Bi2SnSe4S3 in P-1, triclinic, (010) face, from the bulk band edges / ML-HSE06 hybrid DFT / ionization potential: 6.05 eV
CH6BrN2NaO2 in Pmn21, orthorhombic / ML-r2SCAN+rVV10 / E_form: -0.86 eV/atom
Au(111) on top of W-terminated CuAl2-type W2B(001) / ML-r2SCAN+rVV10 (remark: this method failed a lab check) / work of interfacial separation per unit area: 3.96 J m⁻²
Zr(0001) on top of S-terminated 211 MAX-type Ti2SC(0001) / ML-r2SCAN+rVV10 (remark: this method failed a lab check) / work of interfacial separation per unit area: 3.71 J m⁻²